Machine-learning estimates, not calculations

- P63/mmc Tb(0001) on P63mc ZnO(0001)A: surrogate r2SCAN+rVV10 (remark: this method failed a lab check: work of separation) work of separation 4.4 J/m²
- hexagonal lithium peroxide (10-10)/monoclinic neodymium diselenide (100) interface: surrogate r2SCAN+rVV10 work of separation 0.7 J/m²
- tetragonal titanium diantimonide (101)/rhombohedral MgAl₂Se₄(0001) interface: surrogate r2SCAN+rVV10 (remark: this method failed a lab check: work of separation) work of separation 0.3 J/m²
- cubic HfRu(100)/CrB-type nickel monoboride (010) interface: surrogate r2SCAN+rVV10 work of separation 4.2 J/m²
- rock-salt lithium iodide (110)/orthorhombic scandium(III) sulfide (001) interface: surrogate r2SCAN+rVV10 work of separation 0.4 J/m²
- orthorhombic Pd₃S(001)/monoclinic Nb₆C₅(110) interface: surrogate r2SCAN+rVV10 work of separation 3.3 J/m²
- palladium(001)–N-terminated ditantalum nitride (−12−11) interface: surrogate r2SCAN+rVV10 (remark: this method has passed no lab check, and failed one on pairs that react) work of separation 4 J/m²
- Zr(0001) on SiO2(111) (α-cristobalite structure): surrogate r2SCAN+rVV10 (remark: this method failed a lab check: a work of adhesion's change between two substrates) work of separation 2.2 J/m²
- hexagonal PtSn(10-10)/orthorhombic Bi₂TeO₅(100) interface: surrogate r2SCAN+rVV10 (remark: this method failed a lab check: work of separation) work of separation 0.5 J/m²
- hexagonal nickel antimonide (10-11)/rock-salt nickel oxide (100) interface: surrogate r2SCAN+rVV10 (remark: this method failed a lab check: work of separation) work of separation 1.5 J/m²
- rutile iridium oxide (100)/cubic lead selenide (110) interface: surrogate r2SCAN+rVV10 (remark: this method failed a lab check: work of separation) work of separation 1.9 J/m²
- I4/mmm MoSi2(001) on Fd-3m Ca2Ta2O7(100): surrogate r2SCAN+rVV10 (remark: this method failed a lab check: work of separation) work of separation 1.2 J/m²
- cubic magnesium selenide (100)/rock-salt sodium iodide (100) interface: surrogate r2SCAN+rVV10 work of separation 0.2 J/m²
- nickel monoaluminide (110)–yttrium orthovanadate (110) interface: surrogate r2SCAN+rVV10 (remark: this method failed a lab check: a work of adhesion's change between two substrates) work of separation 0.8 J/m²
- lead(001)–barium fluoride (110) interface: surrogate r2SCAN+rVV10 (remark: this method failed a lab check: a work of adhesion's change between two substrates) work of separation 0.3 J/m²
- tetragonal tungsten monoboride (112)/tetragonal germanium dioxide (100) interface: surrogate r2SCAN+rVV10 (remark: this method failed a lab check: work of separation) work of separation 1.7 J/m²
- β-W(110)/orthorhombic GeAsSe(001) interface: surrogate r2SCAN+rVV10 (remark: this method failed a lab check: work of separation) work of separation 2.6 J/m²
- Pd(001) on LaGaO3(120) (orthorhombic perovskite structure): surrogate r2SCAN+rVV10 (remark: this method failed a lab check: a work of adhesion's change between two substrates) work of separation 1.4 J/m²
- hexagonal niobium diboride (10-11)/orthorhombic distrontium germanide (010) interface: surrogate r2SCAN+rVV10 (remark: this method failed a lab check: work of separation) work of separation 1.9 J/m²
- trigonal Sb₂Te(0001)/tetragonal zirconium monosulfide (001) interface: surrogate r2SCAN+rVV10 work of separation 0.5 J/m²
- tetragonal lanthanum oxyfluoride (101)/tetragonal strontium hydride chloride (001) interface: surrogate r2SCAN+rVV10 work of separation 0.3 J/m²
- rutile iridium oxide (101)/rhombohedral LiRhO₂(0001) interface: surrogate r2SCAN+rVV10 (remark: this method failed a lab check: work of separation) work of separation 1.1 J/m²
- cubic yttrium hexaboride (111)/silica(101) [P4₁2₁2] interface: surrogate r2SCAN+rVV10 (remark: this method failed a lab check: work of separation) work of separation 2.2 J/m²
- fcc cobalt(110)/tetragonal tellurium dioxide (101) interface: surrogate r2SCAN+rVV10 (remark: this method failed a lab check: work of separation) work of separation 1.5 J/m²